These calculated values have been blurred a little, so none is exact

Q: What does approximate HSE06 give for C substituting for O paired with Ta in place of one Hf atom in monoclinic HfO2 (P21/c)?
A: The binding energy of the +2 complex is 0.32 eV.

Task: estimate the approximate HSE06 result for the nearest-neighbour pair of a single Sc atom replacing Zr and the N-on-O substitution in monoclinic ZrO2 (P21/c) (remark: the host may rearrange around N_O(+3)).
Answer: binding energy (positive if they attract) (N_O(+3) + Sc_Zr(-1) → N_O–Sc_Zr(+2)) 1.39 eV

Task: estimate the approximate HSE06 result for tungsten on the indium site paired with an oxygen interstitial in InGaZnO4 (P2/m) (an ordered alloy) (remark: the host may rearrange around W_In–O_i(0)).
Answer: binding energy of the neutral pair 1.97 eV

Task: estimate the approximate HSE06 result for a nearest-neighbor pair of a F atom at an interstitial site and a Mg atom occupying a Si site in α-quartz SiO2 (P3221) (remark: Mg_Si–F_i(+2) can rearrange into a lower defect; the host may rearrange around Mg_Si–F_i(+2); Mg_Si–F_i can rearrange into a lower defect; the host may rearrange around Mg_Si(+1); a lower state of Mg_Si(+1) may be missing; F_i(+1) can rearrange into a lower defect; F_i can rearrange into a lower defect).
Answer: binding energy (attraction positive) for Mg_Si(+1) + F_i(+1) → Mg_Si–F_i(+2) 0.87 eV